# Approximate values from a learned model for possibly hypothetical materials (not simulated directly)

We ran an ML model of a dielectric-dependent hybrid + SOC on β-Al1.25In0.25Ga0.5O3/β-Al1.5Ga0.5O3 on β-Ga2O3(001) (remark: this method failed a lab check) and found that its electron barrier from the first layer into the second is 0.60 eV.
We ran ML-DFT-r2SCAN on Zr6Ga3FeRe9W3 (space group P-3m1) and found that its formation energy is -0.33 eV/atom.